Machine-learning estimates, not calculations

[surrogate HSE06] bixbyite scandium(III) oxide, Ta hopping between interstitial positions, charge state +3: migration barrier = 2.14 eV
[ML-estimated HSE06] 3C-carborundum in F-43m, Li_{i}-F_{i} associate: complex binding energy (positive = bound) for Fermi level at the conduction band minimum = 0.94 eV
[surrogate HSE06] monoclinic hafnium dioxide in P21/c, Cu_{i}-W_{Hf} associate: complex binding energy (positive = bound) for W_{Hf}′ + Cu_{i}• ⇌ (W_{Hf}-Cu_{i})× = 0.87 eV
[ML-predicted HSE06] c-BN, C on B's site next to Zn on B's site (remark: shallow levels aren't counted): (0/-2) thermodynamic transition level above the valence band edge = 5.59 eV
[ML-HSE06] monoclinic gallia, Be_{i}-Vac_{O} associate: complex binding energy (positive = bound) for Vac_{O}× + Be_{i}•• ⇌ (Vac_{O}-Be_{i})•• = 0.31 eV
[ML-HSE06] tetragonal germanium oxide, Sr_{Ge}-F_{O} associate (remark: shallow levels aren't counted): (+2/+1) thermodynamic transition level above the valence band edge = 0.1 eV
[surrogate r2SCAN] La2O3 in P-3m1, Ta migration by the interstitial mechanism, hexagonal, charge +2: migration barrier = 1.72 eV
[surrogate HSE06] monoclinic indium gallium zinc oxide in P2/m, Si_{In}-K_{Ga} associate, an ordered alloy: complex binding energy (positive = bound) for K_{Ga}• + Si_{In}• ⇌ (K_{Ga}-Si_{In})•• = 0.79 eV
[ML-predicted HSE06] Si in Fd-3m, W migration by the interstitial mechanism, diamond-cubic, charge -1: migration barrier = 1.82 eV
[ML-HSE06] zincblende indium monophosphide, H_{i}-Ga_{P} associate: complex binding energy (positive = bound) for Ga_{P}× + H_{i}• ⇌ (Ga_{P}-H_{i})• = 0.83 eV
[estimated HSE06] quartz (silicon(IV) oxide) in P3221, Cu_{i}-F_{O} associate: complex binding energy (positive = bound) for neutral pair from neutral constituents = 4.15 eV
[estimated HSE06] 2H-molybdenum(IV) sulfide in P63/mmc, Ga_{S}-As_{S} associate: complex binding energy (positive = bound) for Fermi level in the middle of the gap = 0.56 eV
[ML-HSE06] cubic indium sesquioxide, F_{i}-Nb_{In} associate: complex binding energy (positive = bound) for Nb_{In}•• + F_{i}′ ⇌ (Nb_{In}-F_{i})• = 1.01 eV
[ML-predicted HSE06] α-tin(II) oxide, Ge_{Sn}-Be_{Sn} associate: complex binding energy (positive = bound) for neutral pair from neutral constituents = 0.06 eV
[ML-predicted HSE06] cubic diamond (carbon), C_{i}-Si_{C} associate (remark: shallow levels aren't counted): (+1/0) thermodynamic transition level above the valence band edge = 1.18 eV
[ML-estimated HSE06] monoclinic zirconium oxide in P21/c, N_{i}-Y_{Zr} associate: complex binding energy (positive = bound) for Y_{Zr}′ + N_{i}′ ⇌ (Y_{Zr}-N_{i})′′ = 0.01 eV
[ML-HSE06] zincblende gallium monophosphide, Ta_{Ga}-Ta_{Ga} associate: complex binding energy (positive = bound) for Fermi level in the middle of the gap = 0.32 eV
[ML-HSE06] 2H-WS2 in P63/mmc, Li on W's site next to Nb on W's site: complex binding energy (positive = bound) for Fermi level at the conduction band minimum = -1.37 eV
[ML-HSE06] antiferrodistortive strontium titanium oxide, Cr_{i}-P_{O} associate (remark: shallow levels aren't counted): (+7/+5) thermodynamic transition level above the valence band edge = 1.64 eV
[ML-HSE06] zincblende zinc(II) sulfide, Zr hopping between interstitial positions, charge state 0: migration barrier = 1.25 eV
[estimated HSE06] wurtzite gallium mononitride, Vac_{N}-Cl_{N} associate: complex binding energy (positive = bound) for Cl_{N}× + Vac_{N}× ⇌ (Cl_{N}-Vac_{N})× = 1.27 eV
[ML-HSE06] zincblende gallium(III) antimonide in F-43m, Li_{i}-F_{i} associate: complex binding energy (positive = bound) for neutral pair from neutral constituents = 1.22 eV
[ML-estimated HSE06] BAs in F-43m, C migration by the interstitial mechanism, zinc-blende, charge -1: migration barrier = 1.25 eV